These calculated values have been blurred a little, so none is exact.

With exchange and correlation described by approximate HSE06 with spin–orbit coupling, the conduction band offset of the second layer with respect to the first layer for the interface of In0.875Al0.125As0.1875P0.8125 with Al0.0625In0.9375P, (001) orientation, at the in-plane lattice constant of InP is about -0.13 eV.
Approximate HSE06 with spin–orbit coupling conduction band offset of the second layer with respect to the first layer for the interface of Ga0.8125Al0.1875N with AlN, (0001) orientation, at the in-plane lattice constant of Al0.3125Ga0.6875N: 1.25 eV.
For the interface of β-Ga1.75In0.25O3 with β-Ga2O3, (−201) orientation, at the in-plane lattice constant of β-In0.25Ga1.75O3, the conduction band offset of the second layer with respect to the first layer at the approximate dielectric-dependent hybrid with spin–orbit coupling level of theory is -0.17 eV.
The conduction band offset of the second layer with respect to the first layer that approximate HSE06 with spin–orbit coupling assigns to the interface of AlP with Ga0.3125Al0.6875P, (001) orientation, at the in-plane lattice constant of GaAs is about 0.09 eV.
We consider the interface of MgS with Ga0.8125Al0.1875As, (110) orientation, at the in-plane lattice constant of GaAs (remark: this method failed a lab check: barrier for electrons), for which the approximate HSE06 with spin–orbit coupling conduction band offset of the second layer with respect to the first layer is about -0.2 eV.
[approximate HSE06 with spin–orbit coupling] The conduction band offset of the second layer with respect to the first layer for the interface of Ga0.375Al0.625Sb with Al0.125In0.875As, (001) orientation, at the in-plane lattice constant of InAs is -1.19 eV.
Modelling the interface of GaAs with In0.125Al0.875As0.625P0.375, (001) orientation, at the in-plane lattice constant of GaAs with approximate HSE06 with spin–orbit coupling, one finds that the conduction band offset of the second layer with respect to the first layer is about -0.1 eV.
Evaluating the conduction band offset of the second layer with respect to the first layer for the interface of Zn0.875Mg0.125O with ZnO, (0001) orientation, at the in-plane lattice constant of GaN with approximate HSE06 with spin–orbit coupling gives about 0.11 eV.
With approximate dielectric-dependent hybrid with spin–orbit coupling, the conduction band offset of the second layer with respect to the first layer for the interface of KTaO3 with CaZrO3, (001) orientation, at the in-plane lattice constant of SrTiO3 (remark: this method failed a lab check: barrier for electrons) is about 2.40 eV.
Note that the approximate HSE06 with spin–orbit coupling conduction band offset of the second layer with respect to the first layer for the interface of In0.0625Al0.1875Ga0.75As with GaAs, (110) orientation, at the in-plane lattice constant of GaAs is about -0.11 eV.
Turning to the interface of Cd0.8125Hg0.1875Se with ZnTe0.8125Se0.1875, (001) orientation, at the in-plane lattice constant of GaSb, the approximate HSE06 with spin–orbit coupling conduction band offset of the second layer with respect to the first layer amounts to 1.7 eV.
For the conduction band offset of the second layer with respect to the first layer of the interface of β-Ga1.5Al0.5O3 with β-Ga0.75Al1.25O3, (−201) orientation, at the in-plane lattice constant of β-Al1.25In0.25Ga0.5O3, approximate dielectric-dependent hybrid with spin–orbit coupling yields 0.7 eV.
We consider the interface of GaP0.25As0.75 with GaAs, (001) orientation, at the in-plane lattice constant of GaAs0.875P0.125, for which the approximate HSE06 with spin–orbit coupling conduction band offset of the second layer with respect to the first layer is about -0.2 eV.
The conduction band offset of the second layer with respect to the first layer obtained with approximate HSE06 with spin–orbit coupling for the interface of Ga0.625Al0.375As with In0.1875Al0.1875Ga0.625As, (001) orientation, at the in-plane lattice constant of GaAs is -0.47 eV.
For the interface of β-Ga1.75In0.25O3 with β-Ga1.5In0.5O3, (−201) orientation, at the in-plane lattice constant of β-In0.5Ga1.5O3, we find the approximate dielectric-dependent hybrid with spin–orbit coupling conduction band offset of the second layer with respect to the first layer to be about -0.1 eV.
Approximate HSE06 with spin–orbit coupling predicts the conduction band offset of the second layer with respect to the first layer for the interface of Ga0.9375In0.0625As with Al0.3125In0.6875P, (001) orientation, at the in-plane lattice constant of GaAs to be 0.17 eV.
